Machine-learning estimates, not calculations

1. ZrSi2(001) (Cmcm) on top of HgCdO2(11-1) (C2/m): ML-predicted r²SCAN+rVV10 (remark: this method failed a lab check: work of separation) interfacial work of separation 2.18 J/m2
2. I4/mcm Mo2B(101) on Fm-3m LiI(111): ML-predicted r²SCAN+rVV10 (remark: this method failed a lab check: work of separation) interfacial work of separation 1.02 J/m2
3. Al(111) (Fm-3m) on top of SnNb2O6(100) (C2/c): ML-predicted r²SCAN+rVV10 (remark: this method failed a lab check: work of separation) interfacial work of separation 0.53 J/m2
4. C2/m Hf2Te(001) on R-3m Sb(0001): ML-predicted r²SCAN+rVV10 interfacial work of separation 0.58 J/m2
5. Mo(100) (Im-3m) on top of BaPdS2(110) (Cmcm): ML-predicted r²SCAN+rVV10 (remark: this method failed a lab check: work of separation) interfacial work of separation 2.63 J/m2
6. Ti3SiC2(0001) (P6_3/mmc) on top of NiMnSb(111) (F-43m): ML-predicted r²SCAN+rVV10 interfacial work of separation 3.63 J/m2
7. R-3m PdCoO2(01-12) on Fd-3m SrPd2(111): ML-predicted r²SCAN+rVV10 interfacial work of separation 1.9 J/m2
8. CuPd(110) in contact with CoSi2(111) (fluorite type): ML-predicted r²SCAN+rVV10 (remark: this method has passed no lab check, and failed one on pairs that react) interfacial work of separation 3.69 J/m2
9. ScAl3(100) (Pm-3m) on top of MgO(100) (Fm-3m): ML-predicted r²SCAN+rVV10 (remark: this method failed a lab check: work of separation) interfacial work of separation 1.03 J/m2
10. Pt2Ge3(100) (Pnma) on top of Ge(111) (Fd-3m): ML-predicted r²SCAN+rVV10 (remark: this method failed a lab check: work of separation) interfacial work of separation 2.11 J/m2
11. Pt2Si3(0001) (P6_3/mmc) on top of Co2MnSi(110) (Fm-3m): ML-predicted r²SCAN+rVV10 interfacial work of separation 3.04 J/m2
12. Pm-3m SrMg(100) on Pm-3m TbZn(111): ML-predicted r²SCAN+rVV10 interfacial work of separation 1.74 J/m2
13. Nd(0001) (P6_3/mmc) on top of Hf2Ge(112) (I4/mcm): ML-predicted r²SCAN+rVV10 interfacial work of separation 2.64 J/m2
14. CoAl(110) in contact with CaWO4(001) (scheelite type): ML-predicted r²SCAN+rVV10 (remark: this method failed a lab check: a work of adhesion's change between two substrates) interfacial work of separation 0.64 J/m2
15. TmAu(110) (Pm-3m) on top of B(10-11) (R-3m): ML-predicted r²SCAN+rVV10 (remark: this method failed a lab check: work of separation) interfacial work of separation 3.22 J/m2
16. VN(100) (Fm-3m) on top of Hf3AlN(021) (Cmcm): ML-predicted r²SCAN+rVV10 interfacial work of separation 3.44 J/m2